Machine-learning estimates for possibly hypothetical materials

barium zinc arsenide (Ba4ZnAs) in No. 62 by ML-r2SCAN => ΔEf -0.56 eV/atom
amorphous Co62Y26Hf12 by ML-r2SCAN (remark: a learned potential made the glass) => mass density 7.92 g cm⁻³
intermetallic Sr5Y5Pd8 (-111) in No. 1 by ML-RPBE => Ead of H using RPBE -0.58 eV
a-Co69B17Zr14 by ML-r2SCAN (remark: a learned potential made the glass) => E_form -0.07 eV/atom
Ti3SiC2(0001) (P63/mmc) on an AlF3(01-12) (R-3c) substrate by ML-r2SCAN+rVV10 with HSE06 band edges (remark: this method failed a lab check) => Schottky barrier Φn 3.03 eV
calcium manganese nickel germanide (Ca2MnNi3Ge4) in No. 115 by ML-r2SCAN => plasma frequency 3.63 eV
strontium calcium selenide (Sr5CaSe6) in No. 12 by ML-HSE06 => optical permittivity ε_opt 4.71
sodium yttrium zinc selenide (Na3YZnSe4) in No. 166 by ML-r2SCAN+rVV10 => electron effective mass 0.46 m_e
OSe3Zn4 in No. 4 by ML-r2SCAN => average linear thermal expansion coefficient at 300 K 7.7 ×10⁻⁶ K⁻¹
CaSn3Te4 in I4/mmm by ML-r2SCAN+rVV10 => mh 0.120 m_e
palladium telluride (Pd5Te) in No. 65, (010) surface plane by ML-r2SCAN => workfunction 4.78 eV
CaPt3O6 in Immm, (112) surface by ML-r2SCAN => surface formation energy 1.16 J/m2